Calculated results with some random noise added

approximate HSE run on bixbyite Sc2O3, Sn_i migration, +4 charge state finished: energy barrier for three-dimensional migration = 2.73 eV
approximate HSE run on monoclinic HfO2 in P2_1/c, Lu-S pair (Lu_Hf–S_O) (remark: the host may rearrange around Lu_Hf–S_O(+5); Lu_Hf–S_O(+5) may not be converged; a level of Lu_Hf–S_O may be missing) finished: trap depth E_c − E_t (5+/3+) = 4.5 eV
approximate HSE run on monoclinic Ga2O3, F-O pair (F_O–O_i) (remark: the host may rearrange around F_O–O_i(+2)) finished: E_bind for (F_O-O_i)²⁺ from F_O⁺ + O_i⁺ (> 0 is attractive) = -0.06 eV
approximate r²SCAN run on hexagonal La2O3, vacancy-mediated C diffusion on the O sublattice, neutral finished: migration barrier in the (0 0 1) plane = 1.18 eV
approximate HSE run on α-SnO in P4/nmm, Y-H pair (Y_Sn–H_i) finished: E_bind for neutral pair from neutral constituents (> 0 is attractive) = 1.38 eV
approximate HSE run on 4H-SiC, Al-Si pair (Al_Si–Si_C) (remark: Al_Si–Si_C(+5) may not be converged) finished: E_bind for (Al_Si-Si_C)⁵⁺ from Al_Si⁰ + Si_C⁺ + 4 h⁺ (> 0 is attractive) = 2.12 eV
approximate HSE run on B3 AlAs, vacancy-H pair (V_As–H_i) finished: trap level E_t − E_v (0/−) = 1.97 eV
approximate HSE run on beta-Si3N4, C-Ge pair (C_N–Ge_Si) finished: E_bind for (C_N-Ge_Si)⁰ from C_N⁰ + Ge_Si⁰ (> 0 is attractive) = -0.13 eV
approximate HSE run on diamond cubic Si, S-S pair (S_Si–S_Si) finished: E_bind for neutral pair from neutral constituents (> 0 is attractive) = 1.94 eV
approximate HSE run on monoclinic ZrO2 in P21/c, Ca on Zr's site next to Ti on Zr's site (remark: the host may rearrange around Ca_Zr–Ti_Zr(+1); a lower state of Ca_Zr–Ti_Zr(+1) may be missing; the host may rearrange around Ca_Zr(0)) finished: E_bind for (Ca_Zr-Ti_Zr)⁺ from Ca_Zr⁰ + Ti_Zr⁺ (> 0 is attractive) = 0.57 eV
approximate HSE run on fluorite CaF2, O-vacancy pair (O_F–V_F) finished: E_bind for (O_F-V_F)²⁻ from O_F⁻ + V_F⁻ (> 0 is attractive) = -0.56 eV
approximate HSE run on diamond-cubic C, Al_i migration, +3 charge state finished: energy barrier for three-dimensional migration = 2.49 eV
approximate HSE run on wurtzite ZnO, F-N pair (F_O–N_O) (remark: F_O–N_O(+5) has rearranged away from the named sites; F_O–N_O(+5) may not be converged) finished: trap depth E_c − E_t (5+/+) = 2.43 eV
approximate HSE run on ordered zinc blende In0.5Ga0.5As, Sb_i migration, +1 charge state (remark: The search reached its limit of time before it had tried every likely hop, so a lower path is likelier than usual) finished: migration energy along [1 0 0] = 0.7 eV
approximate HSE run on rhombohedral perovskite LaAlO3, Mg-vacancy pair (Mg_Al–V_La) (remark: the host may rearrange around Mg_Al–v_La(0)) finished: trap level E_t − E_v (0/3−) = 0.93 eV
approximate HSE run on monoclinic ordered Hf0.5Zr0.5O2 in Pc, vacancy-H pair (V_Hf–H_i), ordered alloy structure (remark: the host may rearrange around v_Hf–H_i(+1); v_Hf(0) can rearrange into a lower defect; the host may rearrange around v_Hf(0); v_Hf can rearrange into a lower defect) finished: E_bind for (V_Hf-H_i)⁺ from V_Hf⁰ + H_i⁺ (> 0 is attractive) = 0.95 eV